| Compound | Space group | Case | Functional | Remark | Result |
|---|---|---|---|---|---|
| GaAsP (6.25% P)/SiGe (90.625% Ge), pseudomorphic on GaP0.875Sb0.125(110) | - | - | ML-HSE06 + SOC | this method failed a lab check | electron barrier from the first layer into the second -0.27 eV |
| Ca3B2Se6 | C2/c, No. 15 | - | ML-r2SCAN | - | electron effective mass 1.32 m_e |
| ScIr deposited on AlGaSb2(110) | - | - | ML-r²SCAN with HSE06 band edges | this method failed a lab check | electron barrier 0.36 eV |
| Ni2Mn6Rh7RuO24 | R-3, No. 148 | - | ML-HSE06 | - | estimated band gap 1.47 eV |
| amorphous Ga0.5Hf0.5O1.27N0.32 on monolayer MoS2 | - | - | ML-r²SCAN with hybrid band edges | a learned potential made the glass; this method failed a lab check | electron barrier 1.48 eV |
| AlGaSb (62.5% Al)/InAlAs (68.75% In), pseudomorphic on InP(001) | - | - | ML-HSE06 + SOC | this method failed a lab check | electron barrier from the first layer into the second -0.66 eV |
| SrIn2S4 (strontium indium sulfide) | Fddd, No. 70 | magnesium incorporated on the indium sublattice | ML-r²SCAN+rVV10 with HSE06 band edges | further charges may be stable | transition level above valence band (0/-1) 0.70 eV |
| Ac(100) (Fm-3m) deposited on NaMgAs(001) (P4/nmm) | - | - | ML-r²SCAN+rVV10 | this method failed a lab check | work of separation 0.62 J/m² |